Estimated by a model fitted to DFT

1. cubic Ir(111)/cubic YSe(100) interface: estimated r2SCAN+rVV10 W<sub>sep</sub> 3 J/m²